* Zr2ON2 (I4/mmm): ML-r2SCAN meta-GGA (remark: without LO-TO splitting) top optical phonon 805 cm⁻¹